Machine-learning estimates, not calculations

Formula & Functional & Remark & Interfacial work of separation [J/m^2] \\
\hline
P3121 IrGe4(0001) on P6/mmm MgB2(10-10) & ML-predicted r²SCAN+rVV10 & - & 2.7 \\
orthorhombic NiGe (101)/cubic K$_2$O (111) junction & ML-predicted r²SCAN+rVV10 & this method failed a lab check: work of separation & 0.7 \\
tetragonal Mo$_3$B$_2$ (201)/tetragonal GeO$_2$ (100) junction & ML-predicted r²SCAN+rVV10 & this method failed a lab check: work of separation & 1.7 \\
hexagonal MgB$_2$ (10-10)/orthorhombic YGe (010) junction & ML-predicted r²SCAN+rVV10 & - & 2.7 \\
Pnma GaO2H(100) on Fm-3m CsF(100) & ML-predicted r²SCAN+rVV10 & - & 0.3 \\
body-centered cubic Ta (100)/hexagonal NbSe$_2$ (0001) junction & ML-predicted r²SCAN+rVV10 & - & 2.6 \\
Pnma LaInO3(100) on Fm-3m NaCl(100) & ML-predicted r²SCAN+rVV10 & - & 0.5 \\
SnSe (100) [Pnma]/rhombohedral RbHoSe$_2$ (10-11) junction & ML-predicted r²SCAN+rVV10 & - & 0.3 \\
monoclinic Y$_2$Si$_2$O$_7$ (110)/cubic C (111) junction & ML-predicted r²SCAN+rVV10 & - & 1.7 \\
R-3c LaAlO3(01-12) on I-4 Cu2ZnSnS4(001) & ML-predicted r²SCAN+rVV10 & - & 1.5 \\
cubic YB$_6$ (111)/P-AuBr (001) junction & ML-predicted r²SCAN+rVV10 & this method failed a lab check: work of separation & 0.4 \\
hexagonal WN (0001)/trigonal Ta$_2$C (01-11) junction & ML-predicted r²SCAN+rVV10 & - & 5.5 \\